{"formula": "GaFe2HgSe3S", "sg": "Pmm2", "case": "temperature: 300", "xc": "ML-r2SCAN meta-GGA", "isotropic average of the lattice thermal conductivity tensor at 300 K without isotopic disorder (phonon Boltzmann equation, r2SCAN meta-GGA) [W/m-K]": 1.43}
{"formula": "Fr2Ge3As2P4", "sg": "Imma", "case": "temperature: 300", "xc": "ML-r2SCAN+rVV10", "isotropic average of the lattice thermal conductivity tensor at 300 K without isotopic disorder (phonon Boltzmann equation, r2SCAN meta-GGA) [W/m-K]": 1.20}
{"formula": "Ga19SbAs20", "sg": "I-4", "case": "at 300 K", "xc": "ML-r2SCAN meta-GGA", "κ_lat without phonon-isotope scattering [W/m-K]": 14.7}
{"formula": "BaSiS3", "sg": "P21", "case": "temperature: 300 K", "xc": "ML-r2SCAN+rVV10", "κ_lat without phonon-isotope scattering [W/m-K]": 1.16}
{"formula": "Tc2PRu2AuO12", "sg": "Amm2", "case": "temperature: 300 K", "xc": "ML-r2SCAN+U", "κ_lat without phonon-isotope scattering [W/m-K]": 7.2}
{"formula": "MgZn2Te3", "sg": "Imm2", "case": "temperature: 300", "xc": "ML-r2SCAN+rVV10", "isotropic average of the lattice thermal conductivity tensor at 300 K without isotopic disorder (phonon Boltzmann equation, r2SCAN meta-GGA) [W/m-K]": 13.7}
{"formula": "BaSrCa5Bi2SiO6", "sg": "Amm2", "xc": "ML-r2SCAN meta-GGA", "isotropic average of the lattice thermal conductivity tensor at 300 K without isotopic disorder (phonon Boltzmann equation, r2SCAN meta-GGA) [W/m-K]": 2.03}
{"formula": "BaHfGe3O9", "sg": "P-6c2", "case": "temperature: 300 K", "xc": "ML-r2SCAN meta-GGA", "κ_lat without phonon-isotope scattering [W/m-K]": 2.23}
{"formula": "SrDy2O4", "sg": "Pnma", "case": "temperature: 300 K", "xc": "ML-r2SCAN meta-GGA", "κ_lat without phonon-isotope scattering [W/m-K]": 4.3}
{"formula": "MgZrSe3", "sg": "R3c", "case": "temperature: 300 K", "xc": "ML-r2SCAN meta-GGA", "κ_lat without phonon-isotope scattering [W/m-K]": 3.3}
{"formula": "KRb3SnGe3O10", "sg": "Cm", "case": "temperature: 300", "xc": "ML-r2SCAN meta-GGA", "isotropic average of the lattice thermal conductivity tensor at 300 K without isotopic disorder (phonon Boltzmann equation, r2SCAN meta-GGA) [W/m-K]": 1.01}
{"formula": "CaZnS2", "sg": "Pnma", "xc": "ML-r2SCAN meta-GGA", "isotropic average of the lattice thermal conductivity tensor at 300 K without isotopic disorder (phonon Boltzmann equation, r2SCAN meta-GGA) [W/m-K]": 1.77}
{"formula": "Ba5Ge2N6", "sg": "C2/c", "case": "temperature: 300 K", "xc": "ML-r2SCAN meta-GGA", "κ_lat without phonon-isotope scattering [W/m-K]": 0.92}
{"formula": "CaRhAgH6", "sg": "P-42m", "case": "temperature: 300 K", "xc": "ML-r2SCAN meta-GGA", "κ_lat without phonon-isotope scattering [W/m-K]": 2.77}
{"formula": "NaLi2Al14In7Sb22", "sg": "Cc", "xc": "ML-r2SCAN+rVV10", "isotropic average of the lattice thermal conductivity tensor at 300 K without isotopic disorder (phonon Boltzmann equation, r2SCAN meta-GGA) [W/m-K]": 5.0}
{"formula": "CsCaYTe3", "sg": "P21/m", "case": "temperature: 300 K", "xc": "ML-r2SCAN+rVV10", "κ_lat without phonon-isotope scattering [W/m-K]": 1.32}